Task: estimate the ML-r²SCAN with HSE06 band edges result for V on Sn's site in Cu2BeSnSe4 (I-4) (remark: further charges may be stable).
Answer: transition level above valence band (0/-1) 0.53 eV

Task: estimate the ML-r²SCAN with HSE06 band edges result for a S-on-Cd antisite in ordered Cd0.2Zn0.8S (#119) (remark: further charges may be stable).
Answer: transition level above valence band (0/-1) 1.96 eV